Estimates for ideal, clean interfaces

ML-r2SCAN+rVV10 gives I41/amd HfSiO4(101) on Pnnm RuSb2(110) a work of separation (WoS) of 0.7 J/m2.
ML-r2SCAN+rVV10 gives tetragonal Ta2Si(101) grown on tetragonal Cr5B3(112) a work of separation (WoS) of 5.19 J/m2.
ML-r2SCAN+rVV10 predicts that hexagonal MoS2(0001) grown on orthorhombic BaBr2(001) has a work of separation (WoS) of 0.27 J/m2.
ML-r2SCAN+rVV10 gives F-43m CdTe(110) on Fm-3m CsH(100) a work of separation (WoS) of 0.24 J/m2.
ML-r2SCAN+rVV10 predicts that Pnma SrCaSn(100) on Pnma Sr2Sn(100) has a work of separation (WoS) of 1.44 J/m2.
ML-r2SCAN+rVV10 gives cubic PbS(110) grown on hexagonal CaIn2P2(10-10) a work of separation (WoS) of 0.51 J/m2.
ML-r2SCAN+rVV10 gives P213 PdGa(110) on I4/mcm CoSn2(100) a work of separation (WoS) of 2.24 J/m2.
ML-r2SCAN+rVV10 predicts that cubic Ta3Al2C(100) grown on cubic MgS(100) (remark: this method failed a lab check: work of separation) has a work of separation (WoS) of 1.33 J/m2.
ML-r2SCAN+rVV10 predicts that P4/mmm FePd(001) on P-3m1 La2O3(0001) (remark: this method failed a lab check: work of separation) has a work of separation (WoS) of 1.78 J/m2.
ML-r2SCAN+rVV10 predicts that Cu3Au-type NbIr3(100) grown on TiSi2(111) [Fddd] has a work of separation (WoS) of 4.99 J/m2.
ML-r2SCAN+rVV10 predicts that P42/mnm CrO2(101) on R-3m NiCl2(0001) (remark: this method failed a lab check: work of separation) has a work of separation (WoS) of 0.32 J/m2.
ML-r2SCAN+rVV10 predicts that tetragonal CaHI(001) grown on cubic GaN(110) has a work of separation (WoS) of 0.28 J/m2.